Estimates for ideal, clean interfaces

Task: estimate the ML-predicted r2SCAN+rVV10 result for orthorhombic Zn2SnO4(010) [spinel (110)] with a cubic NiAl(110) overlayer (remark: this method failed a lab check: work of separation).
Answer: work of separation 2.52 J/m²

Task: estimate the ML-predicted r2SCAN+rVV10 result for orthorhombic Sr3P4(110) with an orthorhombic PtGe2(010) overlayer (remark: this method failed a lab check: work of separation).
Answer: work of separation 1.23 J/m²

Q: What does ML-predicted r2SCAN+rVV10 give for P42/nmc Nb4O5(100) on Pm-3m HoRh(110)?
A: The work of separation is 3.47 J/m².

Task: estimate the ML-predicted r2SCAN+rVV10 result for hexagonal Zr3Al3C5(0001) with a W5Si3-type V5Si3(101) overlayer.
Answer: work of separation 3.22 J/m²

Q: What does ML-predicted r2SCAN+rVV10 give for tetragonal Ta3B2(100) with an orthorhombic Hf3AlN(010) overlayer?
A: The work of separation is 4.94 J/m².

Q: What does ML-predicted r2SCAN+rVV10 give for monoclinic TaSe3(10-1) with a trigonal HfTe2(0001) overlayer?
A: The work of separation is 0.24 J/m².

Q: What does ML-predicted r2SCAN+rVV10 give for C2/m TiO(20-1) on Pm-3m HoRh(110)?
A: The work of separation is 2.54 J/m².

Task: estimate the ML-predicted r2SCAN+rVV10 result for orthorhombic PdSi(101) with an orthorhombic Pt2Ge3(001) overlayer.
Answer: work of separation 2.15 J/m²